Predictions of a model fitted to DFT for real and hypothetical materials

- (0 1 0)-oriented Tb$_{3}$GaS$_{6}$ surface (Cmc2$_{1}$), from the bulk band edges: ML-HSE06 (remark: 4f levels left out) ionization energy 7.5 eV
- Bi$_{2}$MnHfS$_{6}$ (C2/m): ML-r2SCAN+rVV10 predicted E$_{gap}$ 1.2 eV
- P63mc CdSe(10-10) on R-3m Ba3P2O8(0001): ML-r2SCAN+rVV10 (remark: this method failed a lab check) work of separation 0.3 J m-2
- (3 1 1)-oriented CuZn surface (Fd$\bar{3}$m): ML-r2SCAN E$_{surf}$ 1.5 J m-2
- RaPt5O11 (P3m1): ML-r2SCANh ε$_{inf}$ 5.9
- (3 3 1)-oriented CuTaF$_{6}$ surface (Fm$\bar{3}$m), from the bulk band edges: ML-r2SCAN ionization energy 5.1 eV
- PtC2N2H8Cl2 (P-1): ML-HSE06 predicted E$_{gap}$ 3.4 eV
- Zn contact on GaSb(110): ML-r2SCAN interface energy 0.6 J m-2